Machine-learning estimates for materials that may not exist (not first-principles results).

ML-DFT-r2SCAN run on Ho4AlCd (F-43m, cubic) (remark: 4f moments left out) finished: net magnetization = 0.001 μB/atom
ML-r2SCANh run on Ba3Lu2Bi2O11 (R-3m, rhombohedral) finished: net magnetization = 0.000 μB/atom
ML-DFT-r2SCAN run on VUOSe2 (C2/m, monoclinic) finished: net magnetization = 0.875 μB/atom
ML-r2SCAN+rVV10 run on C16H30N2NiF10 (P-1, triclinic) finished: net magnetization = 0.035 μB/atom